Properties predicted by machine learning for known or invented materials.

ML-r2SCAN meta-GGA run on orthorhombic Al1 In1 Pt1 [Pnma] finished: longitudinal sound speed = 4.06 km/s
ML-r2SCAN meta-GGA run on rhombohedral Ca1 Ga4 Sc3 [R-3m] finished: daylight through a 10 nm film = 19.4 %
ML-r2SCAN meta-GGA run on Sb3Si2Al18 [Fd-3m], (100) surface finished: tensile surface stress averaged over directions = 1.58 N/m
ML-r2SCAN meta-GGA run on orthorhombic Hf3 Mg1 Nb2 [Cmmm] finished: wavelength (dip in reflectance) = 440 nm
ML-r2SCAN meta-GGA run on trigonal Co3 Fe2 Ir3 [P-31m] finished: states at the Fermi level = 0.74 per eV per atom
ML-r2SCAN meta-GGA run on trigonal Ag5 Be2 Hf1 S5 Te2 [P3m1] finished: vibrational free energy (200 K) = 5.3 meV/atom
ML-r²SCAN shifted to the HSE06 gap run on Fr3PO3S [P21/m] finished: Abbe number = 34.2
ML-r2SCAN meta-GGA run on tetragonal Ca1 F1 La1 S2 [P4/nmm] finished: vibrational free energy (298 K) = -12 meV/atom
ML-r²SCAN with HSE06's shift run on a-Si-Al-O-N (cation ratio Si:Al = 67:33, N/(N+O) = 0.35) (remark: a learned potential made the glass; this method failed a lab check) finished: refractive index at 633 nm = 1.732
ML-r2SCAN meta-GGA run on NaRaTiNbO6 [F-43m], at 300 K finished: lattice thermal diffusivity = 1.43 mm²/s
ML-r2SCAN meta-GGA run on hexagonal As1 Cd1 Na1 [P63/mmc], absolute temperature 300 K finished: lattice thermal conductivity = 1.48 W/(m K)
ML-r2SCAN meta-GGA run on Ca2CrZn2Al7 [R-3m] finished: least unscreened plasma energy over polarisations = 2.91 eV
ML-r²SCAN+rVV10 run on I41/amd TiO2(112) on I4/mmm Sr3Ti2O7(001), fit 2 finished: interface dipole = 1.51 eV
ML-r2SCAN meta-GGA run on orthorhombic Al5 Rh1 Sr1 Te1 [Imm2] finished: interband ε2 (0.75 eV) = 34.7
ML-r2SCAN meta-GGA run on YBiS2Br2 [Pmm2] finished: r2SCAN gap without the coupling = 2.33 eV
ML-r2SCAN meta-GGA run on Hf4InC3 [P63/mmc] finished: states at the Fermi level = 0.167 per eV per atom
ML-r²SCAN with HSE06 band edges run on monoclinic Ag2 Cd1 S2 Se2 Si1 [C2], S-site N (N_{S}) (remark: further charges may be stable) finished: transition level below conduction band (0/-1) = 1.25 eV
ML-r²SCAN shifted to the HSE06 gap run on monoclinic Na2 S7 Ti2 [C2/c] finished: predicted onset above band gap = 0.096 eV
ML-r2SCAN meta-GGA run on tetragonal Ga1 Ru2 Sc2 [P4/mbm] finished: largest atomic moment = 0.305 μB
ML-r2SCAN meta-GGA run on Ta4Ga3C6 [P63/mmc] finished: cohesive energy = 6.95 eV/atom
ML-r2SCAN meta-GGA run on monoclinic Al2 Cu4 Zr1 [P21/m] finished: reflectance (dip in reflectance) = 47.4 %
ML-r2SCAN meta-GGA run on cubic Co4 Ru8 Ti9 Zr6 [F-43m] finished: cohesive energy with spin-orbit coupling = 5.85 eV/atom
ML-r²SCAN+rVV10 run on Sr3B2O6 [I4/mmm] finished: predicted least direct gap = 3.90 eV
ML-r2SCAN meta-GGA run on ZrNbMn [Pmc21] finished: permittivity at 633 nm (ε1) = -3.6
ML-r²SCAN+rVV10 run on trigonal ordered Mn3Si0.5Sn0.5Te3 [P3] finished: lowest plasma frequency = 0.56 eV
ML-r²SCAN+rVV10 and r²SCAN run on ZnInAlTeS3 [P1] finished: largest shear thickness coupling k2 = 2.5 %
ML-r2SCAN meta-GGA run on cubic Hf1 In1 La1 Y1 [F-43m] finished: interband ε2 (1.5 eV) = 29.3
ML-r²SCAN, against HSE06's band edges run on triclinic Bi14 Mo1 O24 [P1], H interstitial (H_{i}) finished: defect's deepest level, from the nearer band edge = 0.83 eV
ML-r2SCAN meta-GGA run on tetragonal Ag2 Ca5 Mg1 [I4/mcm] finished: reflectance (550 nm) = 76.4 %
ML-r2SCAN meta-GGA run on rhombohedral Bi8 Co24 N7 [R3] finished: states at Fermi level = 0.447 per eV per atom
ML-r²SCAN shifted to the HSE06 gap run on orthorhombic Ge1 N6 Sr7 [Pbcn] finished: onset of direct absorption at 10 per μm = 3.19 eV
ML-r2SCAN meta-GGA run on rhombohedral Na2 Np1 O6 Sc1 [R-3] finished: electron mass (along c) = 19.4 m_e